Li8Mn7CoP8 in Ibam by ML-HSE06 -> optical dielectric constant 10.1
Dy3CuGeSe7 in P63, Sb on Ge's site by ML-HSE06 (remark: further charges may be stable; 4f levels left out) -> acceptor level (0/−1) above E$_{v}$ 1.39 eV